Estimates for ideal, clean interfaces

ZrS2 (0001) (P-3m1) with a CaTe (100) (Fm-3m) overlayer was studied in ML-estimated r2SCAN+rVV10, where its work of separation equals 0.34 J/m². Within ML-estimated r2SCAN+rVV10, PdCoO2 (01-15) (R-3m) with a ZrRu (110) (Pm-3m) overlayer is found to have a work of separation of 3.86 J/m². LaZn5 (0001) (P6/mmm) with a Ti (0001) (P6_3/mmc) overlayer was studied in ML-estimated r2SCAN+rVV10, where its work of separation equals 3.64 J/m². Within ML-estimated r2SCAN+rVV10, MoTe2 (0001) (P6_3/mmc) with a La (111) (Fm-3m) overlayer (remark: this method failed a lab check: work of separation) is found to have a work of separation of 1.43 J/m². Within ML-estimated r2SCAN+rVV10, Fm-3m Li3Sb(100) on C2/c LaNbO4(110) is found to have a work of separation of 1.71 J/m². Ba2HfS4 (001) (I4/mmm) with a HfO2 (10-1) (P2_1/c) overlayer was studied in ML-estimated r2SCAN+rVV10, where its work of separation equals 1.05 J/m². Within ML-estimated r2SCAN+rVV10, PbSe (110) (Fm-3m) with a NdHg (100) (Pm-3m) overlayer (remark: this method failed a lab check: work of separation) is found to have a work of separation of 1.97 J/m². Within ML-estimated r2SCAN+rVV10, MgGeP2 (101) (I-42d) with a Ni2In3 (10-10) (P-3m1) overlayer (remark: this method failed a lab check: work of separation) is found to have a work of separation of 1.95 J/m². Li (100) (Im-3m) with a CaAg (111) (Cmcm) overlayer was studied in ML-estimated r2SCAN+rVV10, where its work of separation equals 1.06 J/m². AlF3 (01-12) (R-3c) with a PtGe (101) (Pnma) overlayer was studied in ML-estimated r2SCAN+rVV10 (remark: this method failed a lab check: work of separation), where its work of separation equals 0.32 J/m². CuSe2 (001) (Pnnm) with a HfRu (100) (Pm-3m) overlayer was studied in ML-estimated r2SCAN+rVV10, where its work of separation equals 3.8 J/m². Ca3GeO (110) (Imma) with a Ca3AsN (110) (Pnma) overlayer was studied in ML-estimated r2SCAN+rVV10, where its work of separation equals 2.38 J/m². KBrO3 (11-20) (R3m) with a NiAs (10-10) (P6_3/mmc) overlayer was studied in ML-estimated r2SCAN+rVV10 (remark: this method failed a lab check: work of separation), where its work of separation equals 0.6 J/m². Within ML-estimated r2SCAN+rVV10, I4/mcm Ta2Ni(101) on I4/mcm Nb5Ge3(110) is found to have a work of separation of 4.98 J/m². Within ML-estimated r2SCAN+rVV10, the PdCoO2 (01−12)–Cu (111) interface (remark: this method has passed no lab check, and failed one on pairs that react) is found to have a work of separation of 2.13 J/m². HfSi2 (021) (Cmcm) with a Zr5Si3 (10-10) (P6_3/mcm) overlayer was studied in ML-estimated r2SCAN+rVV10, where its work of separation equals 3.36 J/m². Within ML-estimated r2SCAN+rVV10, Pm-3m FeNi3(111) on Pmmn TaNi3(100) is found to have a work of separation of 5.26 J/m². the Ta-terminated Ta2N (0001)–TiAl (101) interface was studied in ML-estimated r2SCAN+rVV10 (remark: this method has passed no lab check, and failed one on pairs that react), where its work of separation equals 4.79 J/m². Ca2GeO4 (100) (Pnma) with a CdCl2 (0001) (R-3m) overlayer was studied in ML-estimated r2SCAN+rVV10, where its work of separation equals 0.28 J/m². CdZnTe2 (100) (P-4m2) [zincblende (110)] with a Mo2N (001) (I4_1/amd) overlayer was studied in ML-estimated r2SCAN+rVV10 (remark: this method failed a lab check: work of separation), where its work of separation equals 1.55 J/m². Sr (10-10) (P6_3/mmc) with a CrSb (10-10) (P6_3/mmc) overlayer was studied in ML-estimated r2SCAN+rVV10, where its work of separation equals 1.64 J/m². CdO (100) (Fm-3m) with a BP (100) (F-43m) overlayer was studied in ML-estimated r2SCAN+rVV10, where its work of separation equals 2.35 J/m². SnNb2O6 (100) (C2/c) with a HfS3 (001) (P2_1/m) overlayer was studied in ML-estimated r2SCAN+rVV10, where its work of separation equals 0.2 J/m². Within ML-estimated r2SCAN+rVV10, the Ti2N (111)–Rh (111) interface (remark: this method has passed no lab check, and failed one on pairs that react) is found to have a work of separation of 4.47 J/m². Within ML-estimated r2SCAN+rVV10, Co2FeAl (111) (Fm-3m) with a FeCo (110) (Pm-3m) overlayer is found to have a work of separation of 4.55 J/m². Within ML-estimated r2SCAN+rVV10, C2/c Ta6S(100) on P-6m2 WC(11-20) is found to have a work of separation of 4.22 J/m². Im-3m Li(100) on R-3c InBO3(10-14) was studied in ML-estimated r2SCAN+rVV10 (remark: this method failed a lab check: work of separation), where its work of separation equals 1.77 J/m². the YB6 (111)–Zr (0001) interface was studied in ML-estimated r2SCAN+rVV10 (remark: this method has passed no lab check, and failed one on pairs that react), where its work of separation equals 3.3 J/m². Within ML-estimated r2SCAN+rVV10, PrCd (100) (Pm-3m) with an YB12 (100) (Fm-3m) overlayer is found to have a work of separation of 3.28 J/m². Within ML-estimated r2SCAN+rVV10, TiIr3 (110) (Pm-3m) with a ScPt3 (110) (Pm-3m) overlayer is found to have a work of separation of 6.19 J/m². Sr3SiO (100) (Pnma) with a HoN (100) (Fm-3m) overlayer was studied in ML-estimated r2SCAN+rVV10, where its work of separation equals 0.83 J/m². Within ML-estimated r2SCAN+rVV10, RbTmO2 (0001) (R-3m) with a Ni3N (10-11) (P6_322) overlayer (remark: this method failed a lab check: work of separation) is found to have a work of separation of 0.59 J/m².